Machine-learning estimates, not calculations

Within ML-predicted r²SCAN+rVV10, a MoSi2(101)/Mg(10-11) junction is found to have a work of separation of 2.19 J/m2.